# Properties predicted by machine learning for possibly hypothetical materials (not calculations)

Formula & Space group & Theory & Highest plasma frequency [eV] \\
\hline
Ti2Ni12GeMo & P3m1 & ML-r²SCAN & 2.15 \\
Ru4IrZn5 & P4/mmm & ML-r²SCAN & 6.79 \\
La2Ag6Sn & P-3m1 & ML-r²SCAN & 3.77 \\
LaTbGe & I4/mmm & ML-r²SCAN & 2.66 \\
Ca3HfAl3 & C2/m & ML-r²SCAN & 3.11 \\
V3Ni & Cmmm & ML-r²SCAN & 4.95 \\
Nb5PdMg4 & P4/mmm & ML-r²SCAN & 4.85 \\
Sc4As2SeS & F222 & ML-r²SCAN & 4.19 \\
Ca2Ir2Sb & C2/c & ML-r²SCAN & 3.00 \\
TbSm3Si8Rh4 & Cm & ML-r²SCAN & 4.27 \\
Sr2LaZn6 & P6/mmm & ML-r²SCAN & 4.69 \\
Ti4Co3Rh & R-3m & ML-r²SCAN & 3.68 \\